Estimates, from a fitted model

For each compound: ML-estimated c lattice parameter [Å]; ML-estimated formation enthalpy [eV/atom]
Al0.1Ga0.9 (R-3m, #166) is 10.2 -0.06
Pd1 Sm1 Zn1 (P-62m, #189) is 3.83 -0.72
B5 Ca3 O15 Sc3 (P63mc, #186) is 10.1 -3.3
Na1.5Al0.98Si0.5Ga0.014 (P4/nmm, #129) is 10.9 -0.13
LiSr9CoP7O28 (R3c) is 14.3 -3.1
SiAg6S0.98Se0.02O8 (I41/amd, #141) is 10.2 -1.1
F6 Na1 Pt1 (R-3, #148) is 11.6 -1.8
Ba1 In4 (I4/mmm, #139) is 13.1 -0.40